Estimated by a model fitted to DFT

Task: estimate the ML-hybrid DFT (HSE06) result for the (Nb_Hf–Ti_Hf) defect complex in baddeleyite-type HfO2.
Answer: binding energy Eb (positive if bound) for Nb_Hf (q = 0) + Ti_Hf (q = -1) ⇌ (Nb_Hf–Ti_Hf) (q = -1) 0.09 eV

Q: What does estimated hybrid DFT (HSE06) give for the (Cl_C–Ru_Si) defect complex in 4H-SiC?
A: The binding energy Eb (positive if bound) for Cl_C (q = +2) + Ru_Si (q = -1) ⇌ (Cl_C–Ru_Si) (q = +1) is 2.43 eV.

Task: estimate the ML-hybrid DFT (HSE06) result for the (Pd_Si–Se_Si) defect complex in diamond cubic Si (Fd-3m, #227).
Answer: binding energy Eb (positive if bound) for Pd_Si (q = 0) + Se_Si (q = +1) ⇌ (Pd_Si–Se_Si) (q = +1) 1.34 eV